Estimates for ideal, clean interfaces

Task: estimate the surrogate r2SCAN+rVV10 result for Cmcm ScGe2(021) on F-43m ZnSe(110) (remark: this method failed a lab check: work of separation).
Answer: interfacial work of separation 1.01 J/m^2

Task: estimate the surrogate r2SCAN+rVV10 result for the interface between Mo (110) and NbO (110) (remark: this method has passed no lab check, and failed one on pairs that react).
Answer: interfacial work of separation 3.64 J/m^2

Q: What does surrogate r2SCAN+rVV10 give for Pt (100) on CuInS<sub>2</sub> (103) (remark: this method failed a lab check: work of separation)?
A: The interfacial work of separation is 2.51 J/m^2.

Q: What does surrogate r2SCAN+rVV10 give for P4/mmm Ba2Nb5O9(001) on Pm-3m PrMg(100)?
A: The interfacial work of separation is 1.99 J/m^2.

Q: What does surrogate r2SCAN+rVV10 give for Ho (0001) on CuAu<sub>3</sub> (111)?
A: The interfacial work of separation is 3.39 J/m^2.

Q: What does surrogate r2SCAN+rVV10 give for the interface between Pt (111) and NbSi<sub>2</sub> (0001) (remark: this method has passed no lab check, and failed one on pairs that react)?
A: The interfacial work of separation is 4.39 J/m^2.

Task: estimate the surrogate r2SCAN+rVV10 result for Mo<sub>2</sub>B (211) on tetragonal BaTiO<sub>3</sub> (100) (remark: this method failed a lab check: work of separation).
Answer: interfacial work of separation 2.32 J/m^2

Q: What does surrogate r2SCAN+rVV10 give for F-43m GaAs(111)B on I-42m Ag2BaGeS4(100)?
A: The interfacial work of separation is 0.62 J/m^2.

Q: What does surrogate r2SCAN+rVV10 give for HfTe<sub>2</sub> (0001) on Ta<sub>2</sub>Se<sub>3</sub> (10-1)?
A: The interfacial work of separation is 0.33 J/m^2.

Task: estimate the surrogate r2SCAN+rVV10 result for SrNb<sub>4</sub>O<sub>6</sub> (001) on Rh<sub>2</sub>P (100).
Answer: interfacial work of separation 2.26 J/m^2

Task: estimate the surrogate r2SCAN+rVV10 result for Pd (111) on Ti<sub>5</sub>Al<sub>2</sub>C<sub>3</sub> (0001).
Answer: interfacial work of separation 5.64 J/m^2

Task: estimate the surrogate r2SCAN+rVV10 result for Ti<sub>3</sub>AlC<sub>2</sub> (0001) on WSi<sub>2</sub> (110).
Answer: interfacial work of separation 4.86 J/m^2

Task: estimate the surrogate r2SCAN+rVV10 result for Pm-3m Na3OCl(100) on Fm-3m PbSe(110).
Answer: interfacial work of separation 0.67 J/m^2

Q: What does surrogate r2SCAN+rVV10 give for Ti<sub>2</sub>AlC (0001) on Pt<sub>3</sub>Ge (112)?
A: The interfacial work of separation is 5.21 J/m^2.

Q: What does surrogate r2SCAN+rVV10 give for YNi<sub>2</sub> (100) on W<sub>2</sub>B (001)?
A: The interfacial work of separation is 4.51 J/m^2.

Task: estimate the surrogate r2SCAN+rVV10 result for R-3m Ba2NF(0001) on I4/mmm Rb2HgO2(001).
Answer: interfacial work of separation 0.2 J/m^2